Machine-learning estimates, not calculations

surrogate r2SCAN+rVV10 run on CaF2(110) covered by PtO2(010) finished: work of separation = 0.43 J/m²
surrogate r2SCAN+rVV10 run on Sb2Se3(101) covered by PtP2(110) finished: work of separation = 0.85 J/m²
surrogate r2SCAN+rVV10 run on AgScO2(0001) covered by LaMg2(111) (remark: this method failed a lab check: work of separation) finished: work of separation = 3.6 J/m²
surrogate r2SCAN+rVV10 run on YScO3(110) covered by Re(0001) (remark: this method failed a lab check: work of separation) finished: work of separation = 1.62 J/m²